Estimates, from a fitted model

For each compound: ML-estimated elastic constant c11 [GPa]; ML-estimated volume per atom [Å³/atom]
Cd₂Ge | 90, 23
Cu₂.₈₀₁₇Nd₀.₁₄₇₅Al₀.₉₀₈₈Be₀.₁₄₂ (#225) | 186, 13.1
K₃PbBrO₆ | 56, 17.4
V₃As₅.₁₈Te₁.₈₂ | 154, 18.4
Cs3La3MnO8 | 123, 18.8
CaAs₁₂Ir₄ | 222, 18.6
NaErF₄ | 126, 12.6
Fe0.83Ni0.17 | 198, 11.9